Estimates, from a fitted model

For each compound: ML-estimated band gap energy [electron-volts]; ML-estimated Debye temperature Θ_D [K]; ML-estimated thermal conductivity k [W/mK]; ML-estimated Youngs modulus [GPa]; ML-estimated average atomic volume [Å³]
YAgW₁.₉₅Mo₀.₀₅O₈, 3.35 311 1.89 99 12.86
La3NdO6, 5.01 350 2.18 127 16.72
Cs₃N, 1.02 86.5 0.77 10.2 43.8
RbCa₀.₉₄W₀.₀₆F₃, 7.24 363 2.43 68 17.83
Zn₀.₃₂Hg₀.₆₈Se, 0.52 172 0.92 49.8 26.4
Cu₀.₈Cd₀.₂I₂, 1.91 135 0.86 23.5 33.4
Bi₄Fe₃Se₆Te₃, 0.22 163 1.07 43.7 26.2
Sn₀.₈Si₀.₂Se₂, 1.52 164 1.50 29.7 28.0